Estimated by a model fitted to DFT

- ScBO₃ (10-11) on an Ag₄SiO₄ (110) substrate: ML-r2SCAN+rVV10 work per unit area to separate the interface into two free surfaces 1.26 J m-2
- Sr (111) bonded to Ta-terminated TaB₂ (0001): ML-r2SCAN+rVV10 (remark: this method has passed no lab check, and failed one on pairs that react) reversible work per unit area to separate the interface into two free surfaces 1.99 J m-2
- Mo₅Ge₃ (110) on a SrCl₂ (110) substrate: ML-r2SCAN+rVV10 (remark: this method failed a lab check: work of separation) work per unit area to separate the interface into two free surfaces 0.95 J m-2
- Fe₃Al (110) on a Ca₂V₂O₇ (001) substrate: ML-r2SCAN+rVV10 (remark: this method failed a lab check: work of separation) work per unit area to separate the interface into two free surfaces 1.76 J m-2